Machine-learning estimates.

At the ML-r²SCAN+rVV10 level, C14H26CuO20N2 [P-1, #2] shows a cohesive energy per atom of 4.60 eV/atom. According to ML-r²SCAN+rVV10, C10H8F2P2S2Si [P-1, #2] has a cohesive energy per atom of 4.87 eV/atom. According to ML-r²SCAN+rVV10, GeSe7S6 [Pm] has a cohesive energy per atom of 2.99 eV/atom. At the ML-r²SCAN+rVV10 level, CoNi3Ag6W2Se16 [P-1, #2] shows a cohesive energy per atom of 3.75 eV/atom.